{"formula": "rhombohedral Mn1 Ni2 O24 Sb6 Ti3", "sg": "R3", "xc": "ML-r2SCAN+U", "effective electron mass in the c direction [m0]": 0.62}
{"formula": "Ba2MgTe3", "sg": "Pnma", "xc": "ML-r2SCAN+rVV10", "effective electron mass in the c direction [m0]": 0.71}
{"formula": "tetragonal Eu1 Fe2 O5 Ra1", "sg": "P4/nmm", "xc": "ML-r2SCAN+U", "effective electron mass in the c direction [m0]": 4.1}
{"formula": "rhombohedral Ca2 O6 Sr3", "sg": "R3̄c", "xc": "ML-r2SCAN+U", "effective electron mass in the c direction [m0]": 1.85}
{"formula": "orthorhombic O7 Ru1 Sb1 Y2", "sg": "Imma", "xc": "ML-DFT (r2SCAN)", "effective electron mass in the c direction [m0]": 2.22}
{"formula": "monoclinic Cl8 H2 Tc1 Tl1", "sg": "C2/m", "xc": "ML-r2SCAN+rVV10", "effective electron mass in the c direction [m0]": 2.18}
{"formula": "tetragonal B2 Cl8 Mn1", "sg": "I4₁/acd", "xc": "ML-DFT (r2SCAN)", "effective electron mass in the c direction [m0]": 24.0}
{"formula": "MgCoTeO6", "sg": "P-31c", "xc": "ML-r2SCAN+U", "effective electron mass in the c direction [m0]": 13.2}